ML estimates for real and hypothetical materials (not calculations).

We ran ML-DFT (r2SCAN) on the (001) surface of PuTcC2 (Pnma) and found that its electron work function is 3.9 eV.
When the (111) surface plane of tetragonal TaS (P4/nmm, no. 129) is calculated with ML-DFT (r2SCAN), the electron work function is 4.0 eV.